Predictions of a model fitted to DFT.

## tetragonal Nd3Re3Mo2WO24 [P-4, tetragonal]
ML-DFT-r2SCAN results
remark: 4f levels left out
predicted bandgap: 3.5 eV

## BiOCl monolayer/Cd(10-10) interface
ML-r2SCAN+rVV10 results
unrelaxed separation energy per unit area: 0.3 J m⁻²

## GaAsSb (Sb content 75%)/In0.125Al0.125Ga0.75As, (001) orientation, at the in-plane lattice constant of In0.9375Al0.0625P
ML-HSE06 with spin–orbit coupling results
remark: this method failed a lab check
VBO (GaAs0.25Sb0.75 relative to In0.125Al0.125Ga0.75As): 0.6 eV

## monoclinic RbSc4TaTi2O12 [P21, monoclinic], temp. 300 K
ML-DFT-r2SCAN results
κL (isotopically pure): 4 W m-1 K-1

## FeMo3O6 [Iba2]
ML-r2SCAN+U results
mh: 8 m_e

## cubic NiAl(110) contact to rhombohedral NaInS2(10-14)
ML-r2SCAN+rVV10 with HSE06 band edges results
remark: this method failed a lab check
n-SBH: 0.4 eV

## rhombohedral ordered ZnTe0.25Se0.75 [R3m, rhombohedral], Cu substituting for Zn (Cu_Zn)
ML-DFT-HSE06 results
remark: further charges may be stable
donor level (+/0) above Ev: 0.0 eV

## (201)-oriented monoclinic Mo2SiO6 surface [C2/m, monoclinic]
ML-DFT-r2SCAN results
E_surf: 1.3 J m⁻²

## Cs2Li2CeS4 [C2/m]
ML-r2SCAN+rVV10 results
mh: 2.2 m_e

## CaMg6Mn2Ni3O12 [Pnma], (201) surface
ML-r2SCAN+U results
ionization potential: 3.7 eV

## amorphous Fe71Si29 oxynitride with 11% N
ML-r2SCAN+rVV10 results
remark: a learned potential made the glass
density: 4.2 g/cm³

## (102)-oriented tetragonal ZnIn2SiAs4 surface [I-42m, tetragonal]
ML-DFT-r2SCAN results
E_surf: 0.6 J m⁻²

## amorphous Ca0.8La0.2O1.1 on 4H-SiC
ML-r2SCAN with hybrid band edges results
remark: a learned potential made the glass; this method failed a lab check
electron injection barrier: -0.6 eV

## Al2SiO4F2 [Pnma]
ML-DFT-r2SCAN results
CBM effective mass: 0.5 m_e

## monoclinic KMnH2BP2O9 [P21/c, monoclinic]
ML-DFT-HSE06 results
predicted bandgap: 5.8 eV

## fcc gallium, isolated Ru solute atom
ML-DFT-r2SCAN results
solution energy E_sol (elemental solute reference): -0.6 eV